Surrogate-model predictions

| crystal | theory | remark | work of separation W_sep [J m-2] |
|---|---|---|---|
| Ag₃PS₄(100) [Pmn2₁] grown on Ag₂O(110) [Pn-3m] | ML-r2SCAN+rVV10 | - | 1.02 |
| TbN(100) [Fm-3m] grown on ScTaO₄(010) [P2/c] | ML-r2SCAN+rVV10 | - | 1.7 |
| Ag(100) [Fm-3m] grown on PtGe(101) [Pnma] | ML-r2SCAN+rVV10 | - | 2.14 |
| PtSi(011) [Pnma] grown on CaI₂(0001) [P-3m1] | ML-r2SCAN+rVV10 | this method failed a lab check: work of separation | 0.27 |
| SnO(001) [P4/nmm] grown on Sr₄As₂O(001) [I4/mmm] | ML-r2SCAN+rVV10 | - | 0.35 |
| Cmcm TaB(001) on P63/mmc YCuO2(11-22) | ML-r2SCAN+rVV10 | this method failed a lab check: work of separation | 2.61 |
| ZrW₂(100) [Fd-3m] grown on NiSi₃P₄(100) [I-42m] | ML-r2SCAN+rVV10 | this method failed a lab check: work of separation | 4.46 |
| Pr₂O₂Te(101) [I4/mmm] grown on CaSO₄(100) [Cmcm] | ML-r2SCAN+rVV10 | - | 0.53 |
| Pm-3m TiTc(100) on F-43m BP(110) | ML-r2SCAN+rVV10 | this method failed a lab check: work of separation | 4.26 |
| Ir(110) [Fm-3m] grown on Na₃P(0001) [P6₃/mmc] | ML-r2SCAN+rVV10 | this method failed a lab check: work of separation | 1.86 |
| WS₂(0001) [P6₃/mmc] grown on MnO₂(110) [P4₂/mnm] | ML-r2SCAN+rVV10 | - | 0.41 |
| CoGa(111) [Pm-3m] grown on Ni₃Sn₄(001) [C2/m] | ML-r2SCAN+rVV10 | - | 2.91 |